As3 Co2 Hf3 (space group P-62m), (11-20) surface / ML-r²SCAN / surface energy 1.50 J/m²